| Compound | Theory | Remark | Result |
|---|---|---|---|
| amorphous GaTiAlOxNy (Ga:Ti:Al = 91:5:4, O:N = 79:21) | ML-HSE06 | a learned potential made the glass | estimated band gap Eg including band-tail states 3.38 eV |
| amorphous As30S53Si17 | ML-r2SCAN+D3 | a learned potential made the glass | estimated Eg excluding tail states 2.27 eV |
| amorphous Si66La22Tb12 oxynitride with 39% N | ML-HSE06 | a learned potential made the glass | estimated band gap Eg including band-tail states 4.31 eV |
| amorphous GeScOxNy (Ge:Sc = 90:10, O:N = 91:9) | ML-HSE06 | a learned potential made the glass | estimated band gap Eg including band-tail states 4.08 eV |
| amorphous Ge13S87 | ML-r2SCAN+D3 | a learned potential made the glass | estimated Eg excluding tail states 2.48 eV |
| amorphous Si66Sc34 oxide | ML-r²SCAN | a learned potential made the glass | estimated band gap Eg including band-tail states 4.32 eV |
| amorphous Si74Sr23Sc3 oxide | ML-HSE06 | a learned potential made the glass | estimated band gap Eg including band-tail states 5.51 eV |
| amorphous Al–La–Si–O (25.7 at.% Al, 11.5 at.% La, 2.4 at.% Si and 60.5 at.% O) | ML-HSE06 | a learned potential made the glass | estimated band gap Eg including band-tail states 5.33 eV |
| amorphous Al12Se88 | ML-HSE06 | a learned potential made the glass | estimated Eg excluding tail states 2.06 eV |
| amorphous Si0.45Mg0.34Y0.14Ti0.07O1.59 | ML-HSE06 | a learned potential made the glass | estimated band gap Eg including band-tail states 4.77 eV |
| amorphous Ga19Se81 | ML-HSE06 | a learned potential made the glass | estimated Eg excluding tail states 1.84 eV |
| amorphous Mg50Si43Ti7 oxynitride with 15% N | ML-HSE06 | a learned potential made the glass | estimated band gap Eg including band-tail states 4.00 eV |
| amorphous Sb70Y22La8 oxide | ML-HSE06 | a learned potential made the glass | estimated band gap Eg including band-tail states 3.89 eV |
| amorphous As8S83Si9 | ML-r2SCAN+D3 | a learned potential made the glass | estimated Eg excluding tail states 2.47 eV |
| amorphous Si0.52Ta0.26Ti0.16Mg0.06O2.07 | ML-HSE06 | a learned potential made the glass | estimated band gap Eg including band-tail states 4.60 eV |
| amorphous As18Ge8S7Se67 | ML-HSE06 | a learned potential made the glass | estimated Eg excluding tail states 2.31 eV |
| amorphous Ge15S23Si27Te35 | ML-r2SCAN+D3 | a learned potential made the glass | estimated Eg excluding tail states 1.55 eV |
| amorphous Si0.83Ti0.17O2 | ML-HSE06 | a learned potential made the glass | estimated band gap Eg including band-tail states 5.22 eV |
| amorphous Si0.45Ga0.36La0.19O1.725 | ML-HSE06 | a learned potential made the glass | estimated band gap Eg including band-tail states 5.32 eV |
| amorphous As57S11Se26Si6 | ML-r2SCAN+D3 | a learned potential made the glass | estimated Eg excluding tail states 1.59 eV |
| amorphous SiYAlTiOxNy (Si:Y:Al:Ti = 67:15:12:6, O:N = 64:36) | ML-HSE06 | a learned potential made the glass | estimated band gap Eg including band-tail states 3.58 eV |
| amorphous La0.63Si0.22Ti0.15O1.685 | ML-r²SCAN | a learned potential made the glass | estimated band gap Eg including band-tail states 3.80 eV |
| amorphous Sn70Ga3Se12Te15 | ML-HSE06 | a learned potential made the glass | estimated Eg excluding tail states 1.34 eV |
| amorphous Ge22Se6Te72 | ML-HSE06 | a learned potential made the glass | estimated Eg excluding tail states 1.31 eV |